According to ML-r²SCAN, a-SiO$_2$-Sc$_2$O$_3$-Y$_2$O$_3$-Al$_2$O$_3$ (20 mol% Sc$_2$O$_3$, 15.7 mol% Y$_2$O$_3$ and 7.1 mol% Al$_2$O$_3$, balance SiO$_2$) (remark: a learned potential made the glass) has an E$_{form}$ of -3.35 eV atom⁻¹.

At the ML-r²SCAN level, Ti$_3$BN$_2$ (Immm) shows a resistivity ρ at 300 K of 18.9 micro-ohm cm.

At the ML-r2SCAN+rVV10 with HSE06 band edges level, a SrTiN$_2$(001)/CaO$_2$(001) junction shows a hole barrier from SrTiN$_2$ into CaO$_2$ of 2.74 eV.

According to ML-r2SCAN with HSE06's shift, amorphous Si25Ga46S29 (remark: a learned potential made the glass; this method failed a lab check) has a predicted E$_g$ (Tauc) of 1.24 eV.

According to ML-r2SCAN+rVV10, MnZnS$_2$ (Pna2$_1$) has a compression modulus of 72 GPa.

At the ML-r2SCAN+rVV10 level, Cs3RbPb2RuSi (P-1) shows an enthalpy of formation of -0.20 eV atom⁻¹.

According to ML-HSE06 with spin-orbit coupling, Mg2CdSe3 (Cc) has a predicted VBM–CBM gap of 2.83 eV.

At the ML model of a dielectric-dependent hybrid with spin–orbit coupling level, the Sr$_{0.5}$Pb$_{0.5}$SnO$_3$/Ba$_{0.5}$Sr$_{0.5}$TiO$_3$ heterojunction on a (001) SrSn$_{0.75}$Ti$_{0.25}$O$_3$ substrate (remark: this method failed a lab check) shows an electron barrier from Sr$_{0.5}$Pb$_{0.5}$SnO$_3$ into Ba$_{0.5}$Sr$_{0.5}$TiO$_3$ of -0.28 eV.

According to ML-r2SCAN with HSE06 band edges, Zr$_2$Si in contact with AlGaN$_2$(0001) (remark: this method failed a lab check) has an n-type SBH of 0.76 eV.

At the ML-r2SCAN with HSE06 band edges level, interstitial H in AgHg2BS4 (Pmn21) (in the growth that favours it most) (remark: further charges may be stable) shows a defect formation energy with E$_F$ halfway between the VBM and CBM of 0.74 eV.

According to ML-r²SCAN, the (0001) surface of YZn2Ge2 (P-3m1) has a work function φ of 4.79 eV.

According to ML-r²SCAN, La$_4$CSe$_3$ (P$\bar{6}$m2) has an average linear thermal expansion coefficient at 300 K of 10.7 ppm/°C.

According to ML-r2SCAN+rVV10 with HSE06 band edges, Sn(100)/BN(110) (zinc blende structure) has an n-type SBH of 2.29 eV.

According to ML-r2SCAN+rVV10, a-Hf$_{0.75}$Ti$_{0.25}$O$_2$ (remark: a learned potential made the glass) has a mass density ρ$_m$ of 8.24 g/cm³.

According to ML-HSE06 with spin–orbit coupling, GaAs0.875P0.125/Ge0.9375Sn0.0625 on InP(001) (remark: this method failed a lab check) has a hole barrier from GaAs$_{0.875}$P$_{0.125}$ into Ge$_{0.9375}$Sn$_{0.0625}$ of -0.51 eV.

According to ML-r²SCAN, Ga$_5$PdV$_4$ (P4/mmm) has a modulus of rigidity (G) of 69 GPa.

According to ML-r²SCAN, Zn$_2$MgBa$_3$As$_4$ (Cmm2) has a hole mass of 0.52 m₀.

At the ML-HSE level, Tl$_{15}$Ge$_3$Te$_8$I$_5$ (P$\bar{1}$) shows a predicted VBM–CBM gap of 1.07 eV.

At the ML-r2SCAN+U level, Fe$_6$Cr$_3$V$_2$MgCa$_{18}$O$_{42}$ (P2/m) shows a predicted VBM–CBM gap of 0.51 eV.

According to ML-r2SCAN with hybrid band edges, an amorphous Hf$_{0.5}$Si$_{0.5}$O$_{1.71}$N$_{0.19}$/GaN stack (remark: a learned potential made the glass; this method failed a lab check) has a conduction band offset (barrier for electrons) of 2.67 eV.

According to ML-r2SCAN+rVV10, ZnCd$_2$TeSe$_2$ (P3m1) (remark: without LO-TO splitting) has a highest phonon wavenumber at q = 0 (without LO–TO splitting) of 207 cm⁻¹.

At the ML-r2SCAN on a learned potential's paths level, P vacancy diffusion in CsPO$_3$ (P2$_1$2$_1$2$_1$) (ion charge: -1, path: the easiest) shows an E$_{mig}$ of 1.24 eV.

According to ML-r²SCAN, Hf$_3$Si$_2$ in contact with SiGe(100) has an interfacial energy of 1.02 J/m2.

According to ML-r²SCAN, a neutral Zr vacancy in Zn2ZrO4 (P4122) (Zr-rich) has a formation enthalpy of 14.64 eV.

According to ML-r²SCAN, the (110) surface of SrY4Si2 (Cmmm) has a work function φ of 2.72 eV.

According to ML-GGA-PBEsol, a neutral Nb vacancy in YHf3Zr3Nb5Si (Cm) (Nb-rich) has a formation enthalpy of 1.92 eV.

At the ML-r2SCAN+rVV10 level, a-Te$_{62}$Ga$_{28}$Ge$_{10}$ (remark: a learned potential made the glass) shows an E$_{form}$ of -0.17 eV atom⁻¹.

At the ML-r2SCAN with HSE06 band edges level, Si on the vanadium site (Si$_{V}$) in VTlS$_3$ (Pnma) (in the growth that favours it most) (remark: further charges may be stable) shows a defect formation energy with E$_F$ halfway between the VBM and CBM of 1.07 eV.

According to ML-r2SCAN+rVV10, Zn3Ge3As7 (I-42d) has an average linear thermal expansion coefficient at 300 K of 7.1 ppm/°C.

According to ML-r2SCANh, Th$_2$NbLi$_2$O$_6$ (C2/m) has an enthalpy of formation of -3.11 eV atom⁻¹.

At the ML-r²SCAN level, ZnCdLi$_4$S$_4$ (I4$_1$22) shows a compression modulus of 49.4 GPa.

At the ML-r²SCAN level, the Cd$_2$GeS$_4$(110) surface (I$\bar{4}$) shows an IP of 6.39 eV.